Approximate values: calculated results with some random noise added.

The approximate r²SCAN+rVV10 with HSE06 band edges functional places the Ev(BaTe3) - Ev(InGaAs2) for InGaAs2(001) [zincblende (100)] covered by BaTe3(001) at 0.5 eV.
Note that the approximate r²SCAN+rVV10 with HSE06 band edges Ev(FeSe2) - Ev(GaAs) for GaAs(110) covered by FeSe2(101) is -0.50 eV.
The Ev(La2O3) - Ev(AgAuF4) for AgAuF4(112) covered by trigonal La2O3(0001), according to approximate r²SCAN+rVV10 with HSE06 band edges, is 0.16 eV.
[approximate r²SCAN+rVV10 with HSE06 band edges] The Ev(BiVO4) - Ev(Xe) for Xe(111) covered by monoclinic BiVO4(010) is 0.2 eV.
Estimated Ev(TaON) - Ev(CaZn2As2) for CaZn2As2(0001) covered by TaON(100) (approximate r²SCAN+rVV10 with HSE06 band edges): -3.12 eV.
For the Ev(ZrO2) - Ev(GaGeTe) of GaGeTe(0001) covered by cubic ZrO2(111), approximate r²SCAN+rVV10 with HSE06 band edges yields -4.3 eV.
Approximate r²SCAN+rVV10 with HSE06 band edges Ev(MgWO4) - Ev(InGaAs2) for P2/c MgWO4(110) on P-4m2 InGaAs2(100) [zincblende (110)]: -3.1 eV.
We report the approximate r²SCAN+rVV10 with HSE06 band edges Ev(Ga2AsP) - Ev(TiO2) for TiO2(112) (I41/amd) covered by Ga2AsP(001) [zincblende (100)] as about 3.4 eV.
